{"formula": "amorphous Al₃₁.₇W₅.₂O₆₃.₁", "xc": "ML-r2SCAN+rVV10", "remark": "a learned potential made the glass", "energy of formation ΔEf [eV atom⁻¹]": -3.0}